- Na2AlSbSe4 [P21/c]: ML-G0W0 with spin-orbit coupling estimated bandgap energy 2.87 eV
- BaCaZr2O6 [Ima2, No. 46]: ML-r2SCAN meta-GGA electron band mass 0.78 mₑ